Q: What does ML-r2SCAN+rVV10 give for the Pnma Li3PO4(101)/Cmme Pb2OClF(010) interface (remark: this method failed a lab check)?
A: The work of separation is 0.43 J/m².

Task: estimate the ML-r2SCAN+rVV10 result for Cmcm CrB(010) on C2/m Al2O3(100) (remark: this method failed a lab check).
Answer: work of separation 1.59 J/m²

Task: estimate the ML-r2SCAN+rVV10 result for the R-3c Al2O3(01-12)/Fm-3m K2Pt(111) interface (remark: this method failed a lab check).
Answer: work of separation 0.71 J/m²

Task: estimate the ML-r2SCAN+rVV10 result for the F-43m GaAs(111)B/Pn-3m Cu2O(111) interface (remark: this method failed a lab check).
Answer: work of separation 1.41 J/m²